Neural-network predictions for possibly hypothetical materials (not first-principles results):

Calculations on Er3Ga44Ge (Pmma) with ML-DFT (r2SCAN) yield a Young's modulus of 66 GPa.